Estimates, from a fitted model

Table. ML-estimated high-frequency dielectric constant.
CsFe(CrO₄)₂: 4.14
Na₁₀Gd₃Br₁₉: 2.92
Pb₀.₂₁Sn₀.₇₉Te: 45.5
lead(IV) bromide: 4.84
Cs₅PbCl₉: 2.77
BaYbHf₄N₇: 7.1
Mo₀.₉₈Mn₀.₀₂S₂: 12.5
Pb₃MgNb₂S₉: 9.4
Na₀.₉₂Cs₀.₀₈Br: 2.55
B₀.₆In₀.₄P: 9.8
CuNiPtS₄: 14.3
Pb₀.₇Sb₀.₃Te: 40.1
La2MnZnO6: 5.4
SrBaHf₂N₄: 6.3
NaNbSiO5: 3.60
InOF3 (P21/c): 2.41
CaSnP2: 8.7
calcium disulfide: 5.3
Gd₃Bi₄.₉₄As₀.₀₆O₁₂: 5.1
GeP2S6 (R3): 5.4
CdSb₂Se₄: 12.0
BaIn₂B₂O₇ (R32): 3.24
lanthanum gallium garnet: 3.67
Mg2Ga2Te5: 7.8
Fe₂V₃Bi₃O₁₅: 5.4
BrCl₅: 3.73
Pb₁.₈₃Mg₀.₃₈Nb₁.₆₂O₆.₃₉: 5.7
KCl₀.₉₂F₀.₀₈: 2.18
Ca₂MgFe₃Sb₄: 14.3
CdI: 5.9
SrCaO₂: 3.44
NdCdAsO: 9.5